- triclinic NaCa15Sn8Ni8O48 [#1]: ML-DFT (r2SCAN) estimated band gap 0.2 eV